Estimated by a model fitted to DFT

- Hf (0001)/PtCoO2 (0001): surrogate r2SCAN+rVV10 work of separation 7.49 J/m²
- Au (111)/MgPSe3 (0001): surrogate r2SCAN+rVV10 (remark: this method failed a lab check: work of separation) work of separation 0.5 J/m²
- Ti3AlN (100)/BiInO3 (110): surrogate r2SCAN+rVV10 (remark: this method failed a lab check: work of separation) work of separation 2.2 J/m²
- Hf2S (0001)/LaCu2 (0001): surrogate r2SCAN+rVV10 work of separation 3.65 J/m²
- Fm-3m Co(111) on I4/mmm Mn2Au(103): surrogate r2SCAN+rVV10 work of separation 3.72 J/m²
- TiAl (101)/BiAlO3 (11-20): surrogate r2SCAN+rVV10 (remark: this method failed a lab check: work of separation) work of separation 3.15 J/m²
- P4/mmm CoPt(101) on P-3m1 SrMg2Sb2(10-11): surrogate r2SCAN+rVV10 (remark: this method failed a lab check: work of separation) work of separation 1.62 J/m²
- Cmcm Hf3AlN(021) on C2/c ZnSiO3(110): surrogate r2SCAN+rVV10 (remark: this method failed a lab check: work of separation) work of separation 2.27 J/m²
- HfS3 (001)/MgPdF6 (11-20): surrogate r2SCAN+rVV10 work of separation 0.32 J/m²
- MoB2 (10−14) covered by Al (001): surrogate r2SCAN+rVV10 (remark: this method has passed no lab check, and failed one on pairs that react) work of separation 2.86 J/m²
- Nb4N5 (001)/CdAs2O6 (10-10): surrogate r2SCAN+rVV10 (remark: this method failed a lab check: work of separation) work of separation 3.17 J/m²
- ErMg (100)/tetragonal YSi2 (001): surrogate r2SCAN+rVV10 work of separation 2.98 J/m²
- Ti6O (10-10)/YB12 (111): surrogate r2SCAN+rVV10 work of separation 7.27 J/m²
- Ru5Si3 (010)/NdBO3 (100): surrogate r2SCAN+rVV10 (remark: this method failed a lab check: work of separation) work of separation 1.48 J/m²
- BeSe (111)A/SrMoO4 (001): surrogate r2SCAN+rVV10 work of separation 0.65 J/m²
- Mo3Ga (110)/PtGe2 (010): surrogate r2SCAN+rVV10 work of separation 3.5 J/m²
- P6/mmm BaAg5(11-21) on Pm-3m TbHg(100): surrogate r2SCAN+rVV10 work of separation 2.24 J/m²
- IrSi (011) covered by Os (0001): surrogate r2SCAN+rVV10 (remark: this method has passed no lab check, and failed one on pairs that react) work of separation 4.08 J/m²
- Pd (110)/CaBr2 (110): surrogate r2SCAN+rVV10 (remark: this method failed a lab check: work of separation) work of separation 0.75 J/m²
- Im-3m Ta(111) on P63/mcm Sc5Si3(0001): surrogate r2SCAN+rVV10 work of separation 4.09 J/m²
- Pd (100)/V8N (100): surrogate r2SCAN+rVV10 work of separation 5.35 J/m²
- Ga(010) on YSi(010) (CrB structure): surrogate r2SCAN+rVV10 (remark: this method has passed no lab check, and failed one on pairs that react) work of separation 1.9 J/m²
- I4/mcm Ta2Ni(110) on Fm-3m HfC(100): surrogate r2SCAN+rVV10 work of separation 3.62 J/m²
- NaF (110) covered by Cr (110): surrogate r2SCAN+rVV10 (remark: this method failed a lab check: a work of adhesion's change between two substrates) work of separation 0.83 J/m²